tetragonal LaCuOSe (lanthanum copper oxyselenide) [P4/nmm], F<sub>Se</sub>, in the growth that favours it most / ML-r2SCAN with HSE06 band edges (remark: further charges may be stable) / defect formation energy with E<sub>F</sub> halfway between the VBM and CBM: 2.19 eV
tetragonal BaTiO<sub>3</sub>(110) covered by cubic ZnAl<sub>2</sub>O<sub>4</sub>(100) / ML-r2SCAN+rVV10 with HSE06 band edges / barrier height for holes going from ZnAl<sub>2</sub>O<sub>4</sub> to BaTiO<sub>3</sub>: -0.63 eV